Approximate values from a learned model for materials that may not exist (not simulated directly).

* amorphous Mg2Ta2O7 on Ge: ML-r2SCAN with hybrid band edges (remark: a learned potential made the glass; this method failed a lab check) electron injection barrier 2.38 eV
* Zn5GeF12 in C2/m: ML-HSE06 ΔH$_f$ -2.38 eV per atom
* non-crystalline Ba$_{28.2}$Si$_{12.4}$Ti$_{2.1}$O$_{57.3}$: ML-r2SCAN+rVV10 (remark: a learned potential made the glass) energy of formation -3.19 eV per atom
* Cu(111)/SnO$_2$(110) interface: ML-r2SCAN+rVV10 (remark: this method failed a lab check) ideal work of separation (W$_{sep}$) 1.61 J/m^2